Machine-learning estimates, not calculations

When P63/mmc Hf(0001) on I41/amd YSi2(001) is calculated with surrogate r2SCAN+rVV10, the separation work is 3.9 J/m².

We ran surrogate r2SCAN+rVV10 on TiSe2(0001) (P-3m1) grown on TlAgTe(100) (Pnma) (remark: this method failed a lab check: work of separation) and found that its separation work is 0.4 J/m².

We ran surrogate r2SCAN+rVV10 on Fd-3m LaRu2(100) on P63/mcm Nb5N6(10-10) and found that its separation work is 4 J/m².

We ran surrogate r2SCAN+rVV10 on Sb2Te(0001) (P-3m1) grown on CdS(0001)A (P63mc) (remark: this method failed a lab check: work of separation) and found that its separation work is 0.3 J/m².

When Rh(001) on RhSi(110) (FeSi structure) is calculated with surrogate r2SCAN+rVV10 (remark: this method has passed no lab check, and failed one on pairs that react), the ideal work of separation (W_sep) is 4.3 J/m².

When Pm-3n V3Ge(110) on Cmcm Nb2B3(010) is calculated with surrogate r2SCAN+rVV10, the separation work is 5.6 J/m².

We ran surrogate r2SCAN+rVV10 on Fm-3m Ca(100) on P63mc InN(10-10) (remark: this method failed a lab check: work of separation) and found that its separation work is 2.1 J/m².

We ran surrogate r2SCAN+rVV10 on Fe2B(001) (I4/mcm) grown on ZrSi2(010) (Cmcm) and found that its separation work is 5.1 J/m².

We ran surrogate r2SCAN+rVV10 on Tl(0001) (P63/mmc) grown on Y3Ge5(001) (Fdd2) and found that its separation work is 1 J/m².

We ran surrogate r2SCAN+rVV10 on ScB12(100) (Fm-3m) grown on ZnSnAs2(100) (I-42d) (remark: this method failed a lab check: work of separation) and found that its separation work is 1.3 J/m².

When Pnma Ni2Ge(100) on I4/mmm Tb2O2Te(102) is calculated with surrogate r2SCAN+rVV10 (remark: this method failed a lab check: work of separation), the separation work is 1.5 J/m².

We ran surrogate r2SCAN+rVV10 on Pm-3n V3Si(100) on Fm-3m Rb2S(111) (remark: this method failed a lab check: work of separation) and found that its separation work is 1 J/m².

We ran surrogate r2SCAN+rVV10 on Fm-3m ThGe(100) on Pa-3 ZnSe2(100) (remark: this method failed a lab check: work of separation) and found that its separation work is 2.3 J/m².

We ran surrogate r2SCAN+rVV10 on P6/mmm TaB2(10-12) on F-43m YNiSb(110) (remark: this method failed a lab check: work of separation) and found that its separation work is 3.2 J/m².

We ran surrogate r2SCAN+rVV10 on Fm-3m TiC(100) on Cmcm CaPtO3(011) (remark: this method failed a lab check: work of separation) and found that its separation work is 2.6 J/m².

We ran surrogate r2SCAN+rVV10 on P63/mmc Mo2GaC(0001) on Pm-3n W(111) and found that its separation work is 5.6 J/m².

When NaI(110) (Fm-3m) grown on GdScO3(001) (Pnma) is calculated with surrogate r2SCAN+rVV10, the separation work is 0.5 J/m².

We ran surrogate r2SCAN+rVV10 on YPt3(111) (Pm-3m) grown on Li2PdO2(011) (Immm) (remark: this method failed a lab check: work of separation) and found that its separation work is 1.5 J/m².

We ran surrogate r2SCAN+rVV10 on NdB6(111) (Pm-3m) grown on CaMg2As2(0001) (P-3m1) (remark: this method failed a lab check: work of separation) and found that its separation work is 0.8 J/m².

We ran surrogate r2SCAN+rVV10 on YSi2(11-20) (P6/mmm) grown on K2O(111) (Fm-3m) (remark: this method failed a lab check: work of separation) and found that its separation work is 0.4 J/m².

We ran surrogate r2SCAN+rVV10 on Cu(110) (Fm-3m) grown on NiSi3P4(102) (I-42m) (remark: this method failed a lab check: work of separation) and found that its separation work is 2.2 J/m².

We ran surrogate r2SCAN+rVV10 on Ti9Se2(010) (Pbam) grown on W(110) (Im-3m) and found that its separation work is 3.5 J/m².

We ran surrogate r2SCAN+rVV10 on Rb2PtCl6(111) (Fm-3m) grown on Ba3Nb2O8(0001) (R-3m) and found that its separation work is 0.4 J/m².

We ran surrogate r2SCAN+rVV10 on Pm-3m TmAu(100) on I4/mmm Y2BiO2(103) and found that its separation work is 1.9 J/m².

When MgGeN2(010) (Pna21) grown on Bi2O2Se(101) (I4/mmm) is calculated with surrogate r2SCAN+rVV10, the separation work is 0.8 J/m².

We ran surrogate r2SCAN+rVV10 on W(100) (Im-3m) grown on LiC(101) (Immm) (remark: this method failed a lab check: work of separation) and found that its separation work is 2.8 J/m².

When WSi2(101) (I4/mmm) grown on CaMg2Sb2(10-11) (P-3m1) is calculated with surrogate r2SCAN+rVV10 (remark: this method failed a lab check: work of separation), the separation work is 1.1 J/m².

When NbN(100) (Fm-3m) grown on BaMg2P2(0001) (P-3m1) is calculated with surrogate r2SCAN+rVV10 (remark: this method failed a lab check: work of separation), the separation work is 1.1 J/m².

We ran surrogate r2SCAN+rVV10 on Ir(100) (Fm-3m) grown on MnGa(001) (P4/mmm) and found that its separation work is 6.6 J/m².

When Zr(0001) on TaN-terminated Ta2N(10−11) is calculated with surrogate r2SCAN+rVV10 (remark: this method has passed no lab check, and failed one on pairs that react), the ideal work of separation (W_sep) is 3.8 J/m².

When CrO2(110) (P42/mnm) grown on Mg3Sb2(10-11) (P-3m1) is calculated with surrogate r2SCAN+rVV10 (remark: this method failed a lab check: work of separation), the separation work is 1.2 J/m².

When LuIr2(111) (Fd-3m) grown on NaRhO2(0001) (R-3m) is calculated with surrogate r2SCAN+rVV10 (remark: this method failed a lab check: work of separation), the separation work is 1.3 J/m².